A fitted model's guesses for materials that may not exist (not calculations).

Calculations on melt-quenched amorphous SiO₂–TeO₂ (73 mol% SiO₂, 27 mol% TeO₂) with ML-r²SCAN with HSE06's shift (remark: a learned potential made the glass; this method failed a lab check) yield an optical constant n at 633 nm of 1.662.

Calculations on Li6CaMg3Nb2N8 (space group Pnma) with ML-HSE06 yield a mass density of 3.30 g/cm3.

Calculations on BeCdP₄Sn₂ (space group I4̄, No. 82) with ML-r2SCAN yield a maximum thin-film energy harvesting figure of merit of 0.00 GPa.

Calculations on Co₆Sn₆U (space group P6/mmm, No. 191) with ML-r2SCAN yield a v_F,rms of 2.46 ×10⁵ m/s.